Machine-learning estimates for known or invented materials (not calculations)

Formula & Symmetry & Functional & Atomic volume [Å³ per atom] \\
\hline
Ca2La2S5 & C2/m & ML-r²SCAN & 26.4 \\